Crystal, Space group, Method, Cohesive energy per atom [eV/atom]
LiAg3, I4/mmm, ML-r2SCAN meta-GGA, 2.7